Machine-learning estimates for real and hypothetical materials

Calculations on an isolated Al solute atom in cubic wolfram (space group Im-3m, no. 229) with ML-r²SCAN yield a heat of solution ΔH_sol from the pure element of 0.02 eV.